* largely disordered Zn3Zr/amorphous HfO2 interface, interfacial oxygen 7 nm⁻²: ML-r2SCAN (remark: a learned potential made the glass) unrelaxed Wad 3.88 J/m2
* Mg7Mn5O12 [P3m1]: ML-r2SCAN (remark: without LO-TO splitting) maximum zone-center phonon frequency (no LO-TO splitting) 624 1/cm
* Ca on a c-BN(110) substrate: ML-r2SCAN interfacial energy 2.40 J/m2
* GaAl3N4 [Cm], (1 1 -1) surface plane: ML-r2SCAN+rVV10 E_surf 2.51 J/m2
* Sr2PtN2 [I4/mmm]: ML-r2SCAN bulk modulus B0 78 GPa
* Ti [P6/mmm], dilute Ga solute: ML-r2SCAN solution enthalpy referenced to the pure solute element -1.08 eV
* amorphous Ge9Se91: an ML model of a learned potential density 4.02 g cm⁻³
* K2MoICl5 [I4mm]: ML-r2SCAN+U+rVV10 conduction-band effective mass 2.12 m_0